Estimates, from a fitted model

For each compound: ML-estimated Young's modulus [GPa]; ML-estimated Debye characteristic temperature [K]; ML-estimated enthalpy of formation from the elements [eV/at.]; ML-estimated modulus of rigidity [GPa]
SnMn3Ge2, 139 360 -0.14 55
Pt0.9Co0.1 (space group Fm-3m), 214 260 -0.03 80
Ti0.74W0.26C, 512 800 -0.82 217
Mg6SiGe2, 106 500 -0.33 47.2
Ti0.9Hf0.1C, 447 840 -0.97 187
Ba8Mn2FeN8, 54 210 -0.80 21.5
BGd2Mn14, 156 370 -0.14 64
Lu5Mg5Al12Fe4Si6, 165 420 -0.44 66
Pr4Cr3NiAsO10, 182 410 -2.78 74
Y0.06Zr0.94O1.971, 220 560 -3.80 85
KAsH9Au3, 21.9 160 0.04 8.4
CdInAuSe3, 38.8 160 -0.48 14.0
Gd2Pd12N7, 128 270 -0.27 48.5
Ge3Pt2, 124 250 -0.38 44.5
H16C6BrP, 10.6 240 -0.16 4.23
Hf6FeP2, 222 310 -0.81 87
Tb3.59CoMg1.41, 58 200 -0.18 22.4
ZrTiInN, 210 430 -1.16 85
Se0.46Fe0.54, 59 220 -0.34 22.6
Ta7Mn6, 279 360 -0.17 110
TiN0.0098C0.9702 (space group Fm-3m), 468 940 -0.97 196
Sr0.94Os4C1.208As10.872 (space group Im-3), 186 350 -0.25 76
Zr0.9Mg0.3Fe5.7Sn6, 163 350 -0.14 63
Ba2Si5N8, 249 630 -1.38 99